Estimates, from a fitted model

For each compound: ML-estimated band gap [eV]; ML-estimated enthalpy of formation [eV/atom]
V₂Ba₄S₆O₂₁ 2.7 -2.26
Rb2Na2CdGe3Te9 1.2 -0.56
Ge0.75Ca0.25Se 1.3 -0.70
P21/c KBaB4.8La0.2O9 4.3 -2.82
Mg₅Cd(Ga₂Se₅)₃ 2.6 -1.01
Sn₀.₄₃TePb₀.₅₇ 0.08 -0.34
K₃La₀.₉Y₀.₁V₂O₈ 3.7 -2.73
barium erbium copper arsenide BaErCuAs₃ 0.45 -1.03